Estimates for ideal, clean interfaces

When a tetragonal ZrS(001)/tetragonal Cu2HgGeS4(001) stack is calculated with ML-predicted r2SCAN+rVV10 (remark: this method failed a lab check: work of separation), the work of separation is 0.5 J/m². When a hexagonal Nd(0001)/trigonal Ta2C(0001) stack is calculated with ML-predicted r2SCAN+rVV10, the work of separation is 3.2 J/m². When a cubic LaZn(110)/tetragonal Cr5B3(001) stack is calculated with ML-predicted r2SCAN+rVV10, the work of separation is 3.3 J/m². We ran ML-predicted r2SCAN+rVV10 on a cubic HfO2(111)/rhombohedral NaInSe2(01-12) stack and found that its work of separation is 0.3 J/m². We ran ML-predicted r2SCAN+rVV10 on a hexagonal Ru(10-10)/hexagonal V2AlC(0001) stack and found that its work of separation is 6 J/m². When Pmmn RuB2(110) on Fd-3m PrPt2(110) is calculated with ML-predicted r2SCAN+rVV10, the work of separation is 3.5 J/m². We ran ML-predicted r2SCAN+rVV10 on a tetragonal FePt(001)/CsCl-type TlCl(100) stack (remark: this method failed a lab check: work of separation) and found that its work of separation is 0.5 J/m². When Pm-3m Ba3SnO(100) on Fm-3m Pt(110) is calculated with ML-predicted r2SCAN+rVV10, the work of separation is 3.3 J/m². We ran ML-predicted r2SCAN+rVV10 on a tetragonal WSi2(101)/tetragonal NbP(001) stack and found that its work of separation is 4.2 J/m². We ran ML-predicted r2SCAN+rVV10 on a cubic ScPt3(110)/fcc Rh(100) stack and found that its work of separation is 4.7 J/m². When Pnma PtGe(001) on P-421c Pd4S(110) is calculated with ML-predicted r2SCAN+rVV10, the work of separation is 3.1 J/m². We ran ML-predicted r2SCAN+rVV10 on an orthorhombic Y3Ge5(001)/tetragonal BaNb7O9(001) stack and found that its work of separation is 1.2 J/m². We ran ML-predicted r2SCAN+rVV10 on a tetragonal TaTe4(100)/tetragonal Ba3In2O6(001) stack (remark: this method failed a lab check: work of separation) and found that its work of separation is 0.3 J/m². We ran ML-predicted r2SCAN+rVV10 on Fm-3m BaSe(100) on P42/mnm ZnF2(100) and found that its work of separation is 0.8 J/m². We ran ML-predicted r2SCAN+rVV10 on a tetragonal VNi3(112)/GaSe(0001) [P63/mmc] stack (remark: this method failed a lab check: work of separation) and found that its work of separation is 1 J/m². We ran ML-predicted r2SCAN+rVV10 on Pnnm CrB4(101) on Pbca PdS2(001) (remark: this method failed a lab check: work of separation) and found that its work of separation is 1.4 J/m². When Im-3m Cr(100) on Im-3 IrAs3(100) is calculated with ML-predicted r2SCAN+rVV10 (remark: this method failed a lab check: work of separation), the work of separation is 3.1 J/m². When a cubic RuGe(100)/cubic GaP(100) stack is calculated with ML-predicted r2SCAN+rVV10, the work of separation is 2.3 J/m². When a hexagonal Ti(10-10)/orthorhombic IrGe(001) stack is calculated with ML-predicted r2SCAN+rVV10, the work of separation is 4.6 J/m². When a CsCl-type TmTl(111)/B2 TiTc(100) stack is calculated with ML-predicted r2SCAN+rVV10, the work of separation is 3.3 J/m². We ran ML-predicted r2SCAN+rVV10 on Pm-3m Pd3Sn(111) on Pm-3n Mo3Ge(110) and found that its work of separation is 3.8 J/m². We ran ML-predicted r2SCAN+rVV10 on a hexagonal TiB2(0001)/monoclinic Co2Al9(101) stack and found that its work of separation is 4.5 J/m². When a rhombohedral KErS2(10-14)/cubic TlBr(110) stack is calculated with ML-predicted r2SCAN+rVV10, the work of separation is 0.5 J/m². We ran ML-predicted r2SCAN+rVV10 on a trigonal Ta2C(0001)/hexagonal Pd2Si(0001) stack and found that its work of separation is 4.6 J/m².